Estimated by a model fitted to DFT

estimated r2SCAN+rVV10 gives the trigonal GeO2 (10-11)/SrCl2 (111) interface a work of separation (WoS) of 0.75 J m-2.
estimated r2SCAN+rVV10 predicts that the MgPd (110)/Ta2C (01-11) interface has a work of separation (WoS) of 2.64 J m-2.
estimated r2SCAN+rVV10 predicts that the Ni3Si (110)/CaCrO4 (101) interface (remark: this method failed a lab check: work of separation) has a work of separation (WoS) of 1.6 J m-2.
estimated r2SCAN+rVV10 predicts that the TiB2 (10-12)/NiAl (110) interface has a work of separation (WoS) of 3.2 J m-2.
estimated r2SCAN+rVV10 predicts that the WSi2 (001)/Pd3Sn (110) interface has a work of separation (WoS) of 4.03 J m-2.
estimated r2SCAN+rVV10 gives P63/mcm Ti5Si3(10-10) on Pnma GeS(001) (remark: this method failed a lab check: work of separation) a work of separation (WoS) of 2.98 J m-2.
estimated r2SCAN+rVV10 predicts that the NbRh3 (100)/WB (001) interface has a work of separation (WoS) of 5.29 J m-2.
estimated r2SCAN+rVV10 gives the Al (100)/MnS (100) interface (remark: this method failed a lab check: work of separation) a work of separation (WoS) of 0.81 J m-2.
estimated r2SCAN+rVV10 predicts that the A15 W (111)/TaNi2 (110) interface has a work of separation (WoS) of 5.23 J m-2.
estimated r2SCAN+rVV10 gives the PtGe (101)/Pd (100) interface a work of separation (WoS) of 3.5 J m-2.
estimated r2SCAN+rVV10 gives the NbRh3 (100)/YH2 (111) interface a work of separation (WoS) of 2.91 J m-2.
estimated r2SCAN+rVV10 predicts that the TbMg (100)/NiSb (10-10) interface has a work of separation (WoS) of 2.77 J m-2.
estimated r2SCAN+rVV10 predicts that the NbB (010)/Hf3AlN (001) interface has a work of separation (WoS) of 4.34 J m-2.
estimated r2SCAN+rVV10 predicts that the AlAs (100)/InGaN2 (010) [wurtzite (10-10)] interface has a work of separation (WoS) of 2.34 J m-2.
estimated r2SCAN+rVV10 predicts that the La4Ti3O12 (01-12)/MgSb2O6 (001) interface has a work of separation (WoS) of 1.82 J m-2.
estimated r2SCAN+rVV10 gives the LaCd (100)/TaGe2 (10-10) interface a work of separation (WoS) of 2.81 J m-2.
estimated r2SCAN+rVV10 predicts that NiAl(110) on OsO2(110) (rutile structure) (remark: this method has passed no lab check, and failed one on pairs that react) has an interfacial cleavage energy of 2.54 J m-2.
estimated r2SCAN+rVV10 gives the Fe (111)/InSe (0001) (P-6m2) interface (remark: this method failed a lab check: work of separation) a work of separation (WoS) of 1.49 J m-2.
estimated r2SCAN+rVV10 predicts that the NbIr3 (100)/LaNi2 (100) interface has a work of separation (WoS) of 4.13 J m-2.
estimated r2SCAN+rVV10 predicts that Ce (111) on a Si-terminated CoSi (111) substrate (remark: this method has passed no lab check, and failed one on pairs that react) has an interfacial cleavage energy of 3.61 J m-2.
estimated r2SCAN+rVV10 predicts that the Nb2GaC (0001)/Mo2C (101) interface has a work of separation (WoS) of 4.92 J m-2.
estimated r2SCAN+rVV10 gives the CdTe (111)B/Li2Te (111) interface a work of separation (WoS) of 0.68 J m-2.
estimated r2SCAN+rVV10 predicts that the TiB (001)/Ti3AlC (100) interface has a work of separation (WoS) of 6.08 J m-2.
estimated r2SCAN+rVV10 gives Y (0001) on a B-terminated MoB2 (0001) substrate (remark: this method has passed no lab check, and failed one on pairs that react) an interfacial cleavage energy of 4.48 J m-2.
estimated r2SCAN+rVV10 predicts that Cu(001) on HfSi(210) (FeB structure) (remark: this method has passed no lab check, and failed one on pairs that react) has an interfacial cleavage energy of 3.21 J m-2.
estimated r2SCAN+rVV10 predicts that R-3m RbLaS2(0001) on I4/mcm RbN3(100) has a work of separation (WoS) of 0.21 J m-2.
estimated r2SCAN+rVV10 predicts that the Sc3InN (100)/ZrH2 (101) interface has a work of separation (WoS) of 1.87 J m-2.
estimated r2SCAN+rVV10 predicts that the Nb2GaC (0001)/BaH2 (100) interface (remark: this method failed a lab check: work of separation) has a work of separation (WoS) of 1.87 J m-2.
estimated r2SCAN+rVV10 predicts that the HfSi2 (010)/WSi2 (001) interface has a work of separation (WoS) of 3.58 J m-2.
estimated r2SCAN+rVV10 gives the NiSi2 (110)/CoPt (001) interface a work of separation (WoS) of 4.14 J m-2.
estimated r2SCAN+rVV10 gives the MgPd (110)/IrGe (001) interface a work of separation (WoS) of 2.45 J m-2.
estimated r2SCAN+rVV10 predicts that the IrGe (001)/SnO2 (101) interface (remark: this method failed a lab check: work of separation) has a work of separation (WoS) of 1.48 J m-2.